AcBiOSe2 (space group P4/nmm) | ML-r2SCAN+rVV10 | effective hole mass: 0.30 m_0
CoW(PO4)2 (space group P2_1/m) | ML-r2SCAN+U | effective hole mass: 7 m_0
CoCr(BO3)2 (space group R-3) | ML-r2SCAN+U | effective hole mass: 3 m_0
Mn2GaPaO6 (space group R3) | ML-r2SCAN | effective hole mass: 5 m_0
SrCaHf2W2N8 (space group P-6m2) | ML-r2SCAN | effective hole mass: 1.3 m_0
NbPoBr3 (space group P2/c) | ML-r2SCAN+rVV10 | effective hole mass: 1.9 m_0
YH2Br (space group R-3m) | ML-r2SCAN+rVV10 | effective hole mass: 0.29 m_0
YTa3S6 (space group P6_322) | ML-r2SCAN+rVV10 | effective hole mass: 0.4 m_0
Bi2Cu2HfO4S2 (space group I4/mmm) | ML-r2SCAN | effective hole mass: 1.1 m_0
CaN (space group C2/m) | ML-r2SCAN | effective hole mass: 1.6 m_0
Li2Ga2Sb2O7 (space group P-3m1) | ML-r2SCAN | effective hole mass: 3 m_0
FrSbCl6 (space group C2/c) | ML-r2SCAN+rVV10 | effective hole mass: 7 m_0
Ge2O3 (space group R-3) | ML-r2SCAN | effective hole mass: 0.7 m_0
ZrAlCr2AsO7 (space group R-3) | ML-r2SCAN | effective hole mass: 8 m_0
Pb2CuBS4 (space group Pmn2_1) | ML-r2SCAN | effective hole mass: 0.9 m_0
GeIBr (space group P-3m1) | ML-HSE06 with spin-orbit coupling where it matters, averaged at 300 K | direction-averaged hole mass from HSE06: 1.5 m_0
RbNdS4 (space group P1) | ML-r2SCAN+rVV10 | effective hole mass: 1.2 m_0
TaBiO4 (space group Pnna) | ML-r2SCAN | effective hole mass: 3 m_0
NaCaTlGa4Cl16 (space group P-1) | ML-r2SCAN+rVV10 | effective hole mass: 12 m_0
B7H4N4Au (space group P21/c) | ML-r2SCAN+rVV10 | effective hole mass: 1.2 m_0
K12Rb8As5F5 (space group C2) | ML-r2SCAN+rVV10 | effective hole mass: 4 m_0
Ge19Te8 (space group R3c) | ML-r2SCAN | effective hole mass: 0.5 m_0
Bi25FeS39 (space group P1) | ML-r2SCAN+U | effective hole mass: 3.0 m_0
Ba3La2O6 (space group I4/mmm) | ML-r2SCAN, averaged at 300 K, over all directions | average effective mass of holes: 1.5 m_0